Q: What does ML-r2SCAN give for monoclinic NiCu5TiSr3O10 (P21/c) (300 K)?
A: The isotopically pure lattice thermal conductivity is 2.75 W/(m K).

Task: estimate the ML-r2SCAN result for trigonal LaAgS2O8 (P-3m1) (300 K).
Answer: isotopically pure lattice thermal conductivity 0.84 W/(m K)

Task: estimate the ML-r2SCAN result for tetragonal Cu4TlAg3Ge4Se12 (P4cc) (temperature: 300).
Answer: average LTC at 300 K excluding isotope scattering, from r2SCAN Boltzmann transport calculations 0.33 W/(m K)

Task: estimate the ML-r2SCAN result for tetragonal ordered Mg0.5Zn0.5S (P-4m2) (300 K).
Answer: isotopically pure lattice thermal conductivity 19.0 W/(m K)

Q: What does ML-r2SCAN give for rhombohedral Sr6BiAlB6O18 (R-3) (300 K)?
A: The isotopically pure lattice thermal conductivity is 1.73 W/(m K).

Task: estimate the ML-r2SCAN result for monoclinic Ra5BaO6 (C2/m) (300 K).
Answer: isotopically pure lattice thermal conductivity 1.55 W/(m K)

Q: What does ML-r2SCAN+rVV10 give for triclinic SiAs4Se8 (P1) (temperature: 300)?
A: The average LTC at 300 K excluding isotope scattering, from r2SCAN Boltzmann transport calculations is 0.69 W/(m K).

Task: estimate the ML-r2SCAN result for cubic OsCrCa2O6 (Fm-3m) (300 K).
Answer: isotopically pure lattice thermal conductivity 7.1 W/(m K)

Task: estimate the ML-r2SCAN+U+rVV10 result for tetragonal TaVO5 (P4/n) (300 K).
Answer: isotopically pure lattice thermal conductivity 6.0 W/(m K)

Task: estimate the ML-r2SCAN result for triclinic PdKCs (P-1) (300 K).
Answer: isotopically pure lattice thermal conductivity 0.41 W/(m K)

Q: What does ML-r2SCAN give for hexagonal La6Sr2BaO12 (P-6) (300 K)?
A: The isotopically pure lattice thermal conductivity is 1.90 W/(m K).

Task: estimate the ML-r2SCAN result for monoclinic Y2Ti3N6 (C2/m) (300 K).
Answer: isotopically pure lattice thermal conductivity 3.03 W/(m K)

Q: What does ML-r2SCAN give for monoclinic Ca2RbIO6 (P21/c) (300 K)?
A: The isotopically pure lattice thermal conductivity is 1.84 W/(m K).

Q: What does ML-r2SCAN give for cubic SnPtSe (P213) (temperature: 300)?
A: The average LTC at 300 K excluding isotope scattering, from r2SCAN Boltzmann transport calculations is 10.4 W/(m K).

Q: What does ML-r2SCAN give for ZnMgSiO4 (Pnma) (temperature: 300)?
A: The average LTC at 300 K excluding isotope scattering, from r2SCAN Boltzmann transport calculations is 5.3 W/(m K).

Q: What does ML-r2SCAN give for CaAs2O4 (P21/c) (at 300 K)?
A: The isotopically pure lattice thermal conductivity is 2.80 W/(m K).

Q: What does ML-r2SCAN give for SrCaAuBi (P4/nmm) (at 300 K)?
A: The isotopically pure lattice thermal conductivity is 0.73 W/(m K).

Q: What does ML-r2SCAN+rVV10 give for monoclinic Ga3AsTe3 (Cc)?
A: The average LTC at 300 K excluding isotope scattering, from r2SCAN Boltzmann transport calculations is 5.3 W/(m K).

Q: What does ML-r2SCAN+rVV10 give for rhombohedral MgSr2TeSe2 (R-3) (300 K)?
A: The isotopically pure lattice thermal conductivity is 2.19 W/(m K).

Task: estimate the ML-r2SCAN result for C16H18Cu3N2O18P4 (P-1) (at 300 K).
Answer: isotopically pure lattice thermal conductivity 1.47 W/(m K)

Q: What does ML-r2SCAN+rVV10 give for monoclinic Ga2PdI8 (C2/m) (300 K)?
A: The isotopically pure lattice thermal conductivity is 0.41 W/(m K).

Q: What does ML-r2SCAN+rVV10 give for monoclinic TaCuH24WC15O19 (P21/c)?
A: The average LTC at 300 K excluding isotope scattering, from r2SCAN Boltzmann transport calculations is 1.19 W/(m K).

Q: What does ML-r2SCAN give for tetragonal Zr3PbS8 (I-42m) (300 K)?
A: The isotopically pure lattice thermal conductivity is 1.85 W/(m K).

Q: What does ML-r2SCAN+U give for orthorhombic K2Mn2P2O7F2 (Pbcn) (300 K)?
A: The isotopically pure lattice thermal conductivity is 1.12 W/(m K).

Task: estimate the ML-r2SCAN+rVV10 result for tetragonal Ba2Sr2As2O (I4/mmm) (300 K).
Answer: isotopically pure lattice thermal conductivity 1.83 W/(m K)

Q: What does ML-r2SCAN give for tetragonal Bi2In3Ta4BO19 (I-42d) (300 K)?
A: The isotopically pure lattice thermal conductivity is 1.62 W/(m K).

Task: estimate the ML-r2SCAN+U result for NaMnSi2O6 (C2/c) (at 300 K).
Answer: isotopically pure lattice thermal conductivity 7.2 W/(m K)

Task: estimate the ML-r2SCAN result for monoclinic InAgSiTe4 (P21/m) (temperature: 300).
Answer: average LTC at 300 K excluding isotope scattering, from r2SCAN Boltzmann transport calculations 0.96 W/(m K)

Q: What does ML-r2SCAN+rVV10 give for monoclinic CuSiO3 (P21/m)?
A: The average LTC at 300 K excluding isotope scattering, from r2SCAN Boltzmann transport calculations is 13.2 W/(m K).

Task: estimate the ML-r2SCAN+rVV10 result for orthorhombic AlCs3P2 (Immm) (temperature: 300).
Answer: average LTC at 300 K excluding isotope scattering, from r2SCAN Boltzmann transport calculations 0.61 W/(m K)

Task: estimate the ML-r2SCAN result for Sm4P2S3 (P21/c) (at 300 K).
Answer: isotopically pure lattice thermal conductivity 4.1 W/(m K)

Q: What does ML-r2SCAN give for cubic NaF (Fm-3m) (300 K)?
A: The isotopically pure lattice thermal conductivity is 12.5 W/(m K).